Learned estimates of DFT results for possibly hypothetical materials.

ML-r²SCAN predicts that Al₇ScO₁₂ (#148) has a high-frequency dielectric constant of 3.32.

ML-HSE predicts that Sr₄P₂O (#139) has a high-frequency dielectric constant of 6.12.

ML-HSE gives Zn₂Si₅O₁₂ (#3) a high-frequency dielectric constant of 2.38.

ML-HSE gives SrPo (Fm-3m) a high-frequency dielectric constant of 6.17.

ML-r2SCAN+U and HSE06 gives K₂PbNiBr₆O₁₂ (#202) a high-frequency dielectric constant of 3.30.

ML-r2SCANh predicts that Co₂Mg₃Na₁₀Te₁₀ (#156) has a high-frequency dielectric constant of 4.82.

ML-r2SCAN+U and HSE06 gives Sc2Cu2Ni5B2O13 (P-1) a high-frequency dielectric constant of 4.11.

ML-r²SCAN gives SnAlCuS₄ (#74) a high-frequency dielectric constant of 8.2.

ML-HSE predicts that MnMgN₂ (#166) has a high-frequency dielectric constant of 9.9.

ML-r2SCAN and r2SCAN+rVV10 gives Ba3Se2S (P-3m1) a high-frequency dielectric constant of 4.67.

ML-HSE predicts that WMgHoNaO₆ (#4) has a high-frequency dielectric constant of 3.79.

ML-HSE gives Tb₂SrO₄ (#62) a high-frequency dielectric constant of 3.73.

ML-HSE gives Ag₃SeBr (#146) a high-frequency dielectric constant of 6.48.

ML-r²SCAN predicts that Tc₃Re₃K₄S₁₂ (#166) has a high-frequency dielectric constant ε∞ (r2SCAN) of 7.17.

ML-r²SCAN gives Sc2H6C9N2 (R3) a high-frequency dielectric constant of 3.79.

ML-r²SCAN gives Ba2ZnAs2 (Ibam) a high-frequency dielectric constant ε∞ (r2SCAN) of 9.0.

ML-HSE gives InF₂ (#12) a high-frequency dielectric constant of 3.04.

ML-HSE predicts that actinium chloride (#164) has a high-frequency dielectric constant of 3.11.

ML-HSE gives Cd₂MgCl₆ (#12) a high-frequency dielectric constant of 3.06.

ML-HSE06, on the structure from r2SCAN gives W₃ZrTl₂O₁₂ (#5) a HSE06 electronic dielectric constant of 4.43.

ML-r²SCAN predicts that UBeO4 (I41/amd) has a high-frequency dielectric constant ε∞ (r2SCAN) of 5.43.

ML-HSE gives Nb₄Ba₅O₁₅ (#14) a high-frequency dielectric constant of 4.32.

ML-HSE06, on the structure from r2SCAN+U gives BiFe2SnO6 (P1) a high-frequency dielectric constant of 5.31.

ML-r²SCAN predicts that Cr₅TaZrBO₉ (#5) has a high-frequency dielectric constant ε∞ (r2SCAN) of 8.4.

ML-HSE predicts that Sn₁₃AgGaS₁₉ (#188) has a high-frequency dielectric constant of 9.2.

ML-r²SCAN gives YbSbO₃ (#148) a high-frequency dielectric constant ε∞ (r2SCAN) of 4.53.

ML-HSE gives Nb₂YLaBa₄O₁₂ (#11) a high-frequency dielectric constant of 4.21.

ML-r²SCAN gives MoNb₂TiO₁₀ (#11) a high-frequency dielectric constant of 5.19.

ML-r²SCAN predicts that Zn₂Cs₂O₃ (#12) has a high-frequency dielectric constant ε∞ (r2SCAN) of 3.73.

ML-r²SCAN predicts that PuCaNa₂O₄ (#10) has a high-frequency dielectric constant of 3.67.

ML-r²SCAN predicts that Co₃ZnMgNa₃O₈ (#216) has a high-frequency dielectric constant of 4.91.

ML-r²SCAN gives barium orthoborate (#143) a high-frequency dielectric constant of 2.98.